ML estimates for materials that may not exist.

Compound & Functional & Remark & Static dielectric constant \\
\hline
glassy Si-La-Sn (15 at.% La and 14 at.% Sn, balance Si) & ML-r²SCAN & a learned potential made the glass & 20.5 \\
glassy tantalum germanium titanium oxide (Ge/(Ta+Ge+Ti) = 0.2, Ti/(Ta+Ge+Ti) = 0.1) & ML-r²SCAN & a learned potential made the glass & 16.1 \\